Surrogate-model predictions

Compound	System	Method	Result
monoclinic ZrO$_{2}$	diffusion of interstitial Mo, q = 0	estimated r²SCAN	migration barrier 2.67 eV
3C-GaP	defect pair of a Be atom occupying a Ga lattice site and a Mg atom occupying a Ga lattice site	ML-HSE	E$_{b}$ (energy released on pairing) for neutral defects -0.32 eV